Estimated by a model fitted to DFT

compound & functional & remark & interfacial work of separation [J m-2] \\
\hline
Ibam SiSe2(110) on Fd-3m Si(100) & surrogate r2SCAN+rVV10 & - & 0.4 \\
Cmcm TaB(001) on I41/a SrAu2O4(110) & surrogate r2SCAN+rVV10 & this method failed a lab check: work of separation & 5.09 \\